Machine-learning estimates, not calculations

Task: estimate the ML-predicted DFT-HSE06 result for the Sc-N pair (Sc_Hf–N_O) in monoclinic hafnium(IV) oxide in P21/c.
Answer: E_b for N_O••• + Sc_Hf′ -> (N_O–Sc_Hf)•• (positive if bound) 1.29 eV